Rough figures, taken from calculations and perturbed at random.

Property: binding energy E_b (energy released on pairing) for N_O (q = -1) + Va_O (q = 0) -> (N_O–Va_O) (q = -1); system: the N_O-Va_O complex in A-type La2O3 (remark: a level of N_O–v_O may be missing); approximate PBE0 value: about 0.15 eV.
Based on approximate r2SCAN+rVV10 with HSE06 band edges, the E_v(film) - E_v(substrate) for P63/mmc WS2(0001) on Pna21 CdP2(100) is estimated at -0.6 eV.
Next is the N_O-Y_Ge complex in α-quartz GeO2 (P3121) (remark: N_O–Y_Ge can rearrange into a lower defect; Y_Ge can rearrange into a lower defect), where approximate HSE06 puts the binding energy E_b (energy released on pairing) for neutral defects at 1.59 eV.
Approximate HSE06 predicts the (+4/+2) level's depth below the conduction band minimum for the Cl_O-H_i complex in monoclinic O2Zr (P21/c) to be 4.87 eV.
The approximate r2SCAN+rVV10 with HSE06 band edges result for the E_v(bottom layer) - E_v(top layer) of PbI2/SbI3 bilayer (remark: this method failed a lab check: barrier for holes) is about 0.47 eV.
Estimated E_v(first layer) - E_v(second layer) for the junction between In0.5625Al0.25Ga0.1875As and In0.8125Al0.1875As0.9375P0.0625 on InP(001) (approximate HSE06 with spin–orbit coupling): 0.12 eV.
Next is the C_O-Ta_Hf complex in HfO2 (Pca21) (remark: the host may rearrange around C_O–Ta_Hf(+5); the host may rearrange around C_O(+4)), where approximate HSE06 puts the binding energy E_b (energy released on pairing) for C_O (q = +4) + Ta_Hf (q = +1) -> (C_O–Ta_Hf) (q = +5) at about -0.2 eV.
In this work, the intergranular segregation free energy for the W impurity in HCP Co at T = 400 K at the approximate r2SCAN level is about -0.1 eV.
Turning to Te in place of Ge or Si at the interface of Si0.75Ge0.25 on Si(110) (1.19×10¹⁴ per cm²) (remark: the alloy is an ordered stand-in), the approximate r2SCAN interfacial segregation energy (Si bulk reference) amounts to -0.02 eV.
System: the N_O-Y_Hf complex in HfO4Si (I41/amd); functional: approximate r2SCAN; minimum energy found with respect to the nearest pair for charge -2 and defect–defect distance 4.89 Å: about -0.6 eV.
System: GaTe/HgI2 bilayer (remark: this method failed a lab check: barrier for holes); functional: approximate r2SCAN+rVV10 with HSE06 band edges; E_v(bottom layer) - E_v(top layer): -0.16 eV.
We report the approximate r2SCAN (-1/-2) level relative to the valence band maximum for the Be_Ga-Be_Ga complex in beta-Ga2O3 as 0.70 eV.
The approximate r2SCAN result for the E_mig for 3D diffusion of vacancy-assisted diffusion of substitutional B on Ga sites in zinc-blende AsGa (F-43m, q=-3) is 2.8 eV.
Method: approximate r2SCAN+rVV10 with HSE06 band edges; property: E_c(top layer) - E_c(bottom layer); structure: HfSSe/WTeSe bilayer; value: -0.71 eV.
At the approximate HSE06 with spin–orbit coupling level, the ΔΦ_Bn for substitutional P on Si site 1 (1 Ge and 3 Si neighbors) in layer 5 of the a-Ti0.62(Si,Ge)0.38/Si0.5Ge0.5 interface (sample 3) is about -0.9 eV.
Using approximate r2SCAN, we find that the E_mig for 3D diffusion for interstitial Sb diffusion in zinc-blende CdTe (F-43m, q=+3) is about 0.65 eV.
Estimated (-2/-3) level relative to the valence band maximum for the B_Si-Si_Hf complex in hafnon (HfO4Si) (approximate PBE0): 6.65 eV.
